# Surrogate-model predictions for real and hypothetical materials

Formula & Theory & Unrelaxed work of separation [J/m²] \\
\hline
monolayer MoSi2N4 on Pt(110) & ML-r²SCAN+rVV10 & 0.72 \\